Machine-learning estimates, not calculations

compound, space group, case, method, remark, result
4H-SiC, -, interstitial Cl atom complexed with Ga incorporated on the Si sublattice, estimated HSE06 hybrid DFT, -, binding energy of the complex for neutral defects (positive means attraction) 3.75 eV
baddeleyite-type HfO2, -, N incorporated on the O sublattice complexed with B incorporated on the Hf sublattice, ML-predicted HSE06 hybrid DFT, -, binding energy of the complex for B_Hf[-] + N_O[3+] → (B_Hf–N_O)[2+] (positive means attraction) 3.75 eV
monoclinic ZrO2, P2_1/c, Sb incorporated on the Zr sublattice complexed with Mo incorporated on the Zr sublattice, ML-predicted HSE06 hybrid DFT, -, binding energy of the complex for Mo_Zr[0] + Sb_Zr[+] → (Mo_Zr–Sb_Zr)[+] (positive means attraction) 0.08 eV
wurtzite GaN, P63mc, interstitial Be next to interstitial N, ML-predicted HSE06 hybrid DFT, -, binding energy of the complex for Be_i[2+] + N_i[0] → (Be_i–N_i)[2+] (positive means attraction) 1.01 eV
diamond cubic Si, Fd-3m, interstitial C next to interstitial Mn, ML-estimated HSE06 hybrid DFT, shallow levels aren't counted, (-/0) defect level above the top of the valence band 1.04 eV